All values below are estimates from a machine-learned model of what the named method would give, not calculations or measurements. Some random noise has been added.

For the Cu (001)/Ta3N5 (110) (pseudobrookite structure) interface after the addition of O at 4.4 atoms per nm² (remark: this method failed its lab check), estimated r²SCAN+rVV10 gives the relaxed film-substrate work of separation as 1.24 J m⁻².
Going by estimated HSE06, the binding energy (neutral defects, > 0 is attractive) for Ru on Ce's site next to Sr on Ce's site in ceria (CeO2) (Fm-3m) should be 0.6 eV.
Here the binding energy (positive if they attract) (between neutral defects) for an indium–copper defect pair (In_{Ga}–Cuᵢ) in wurtzite gallium(III) nitride (#186) is given by estimated HSE06 as 0.84 eV.
This section concerns Ag (111) on RuO2 (101) (rutile structure) with 7.2 atoms/nm² of B between them (remark: not checked against measurements), whose relaxed interfacial work of separation in estimated r2SCAN is 0.60 J m⁻².
If estimated HSE06 is used for substitutional Bi on the O site next to substitutional Fe on the Ge site in α-quartz germanium dioxide, the resulting association energy for neutral pair from neutral constituents (isolated defects minus complex) is 2.2 eV.
The estimated r²SCAN+rVV10 prediction for the relaxed work of separation of Ag (111) on MgAl2O4 (001) (spinel structure) with Zr impurities at 8.4e14 cm⁻² trapped beneath the film (remark: this method failed a lab check: a work of adhesion's change between two substrates) is 1.5 J m⁻².
The estimated HSE06 value of the interstitial trapping energy for the In2V complex in diamond cubic Si (Fd-3m) after capturing an interstitial Ru atom (remark: all defects neutral) is about 2.1 eV.
Checked the estimated r²SCAN+rVV10 relaxed work of separation for the interface between Ni (001) and Al2O3 (11-20) (corundum structure) containing 0.17 ML of Cl (remark: this method failed a lab check: a work of adhesion's change between two substrates) and got 0.6 J m⁻².
